{"formula": "Sr2In5Zn", "sg": "I4mm", "xc": "ML-r2SCAN", "ρλ product along the best axis [×10⁻¹⁶ Ω m²]": 18.6}
{"formula": "K2HfMo3O12", "sg": "C2/c", "xc": "ML-r2SCAN", "amorphous limit of the lattice thermal conductivity [W m-1 K-1]": 0.700}
{"formula": "B12H14N4", "sg": "P-1", "xc": "ML-r2SCAN+SOC", "CB spin-splitting coefficient α [eV Å]": 0.0000}
{"formula": "Fm-3m AgBr(100) on P63/mmc MoTe2(0001)", "xc": "ML-r2SCAN+rVV10 with HSE06 band edges", "band offset CBM(film) − CBM(substrate) [eV]": 0.33}
{"formula": "CeW4O10", "sg": "R-3m", "xc": "ML-r2SCAN+U", "estimated band gap with SOC [eV]": 0.64}
{"formula": "Cs2GeZrSe4", "sg": "C2/c", "xc": "ML-HSE06", "estimated band gap with SOC [eV]": 1.71}
{"formula": "(0001) Ag2InAlO4 surface", "sg": "P-3m1", "xc": "ML-r2SCAN", "filled surface-state level above Ev [eV]": 0.222}
{"formula": "Nb(NH3)Cl3", "sg": "C2/c", "xc": "ML-r2SCAN+rVV10 shifted to the HSE06 gap", "ideal PCE at 0.5 μm absorber thickness (direct transitions only) [%]": 10.1}
{"formula": "NaLaSiSe4", "sg": "P21", "xc": "ML-r2SCAN+rVV10 shifted to the HSE06 gap", "Abbe value": 12.4}
{"formula": "Ag6Pd", "sg": "Cmcm", "xc": "ML-r2SCAN", "product of resistivity and electron mean free path along the least favourable axis [×10⁻¹⁶ Ω m²]": 12.0}
{"formula": "WFePd2", "sg": "P4/mmm", "xc": "ML-r2SCAN", "ħω_p (intraband, unscreened) [eV]": 4.18}
{"formula": "MgPd6Al8", "sg": "R-3", "xc": "ML-r2SCAN", "transverse speed of sound [km s⁻¹]": 3.29}
{"formula": "Sr2Ir2Fe3", "sg": "C2/m", "xc": "ML-r2SCAN", "reflectivity at 550 nm [%]": 48.5}
{"formula": "CdZnTe2(100) [zincblende (110)]/BiNbO4(110) interface, lattice match 3", "xc": "ML-r2SCAN+rVV10", "minimum atom–atom distance between film and substrate [Å]": 2.01}
{"formula": "Sc2W5Sb", "sg": "Pbam", "xc": "ML-r2SCAN", "imaginary part of the interband dielectric function at 3 eV": 19.8}
{"formula": "Ti6O(10-11)/Ti(0001) interface", "xc": "ML-r2SCAN+rVV10", "ΔΦ (film relative to the substrate) [eV]": -1.09}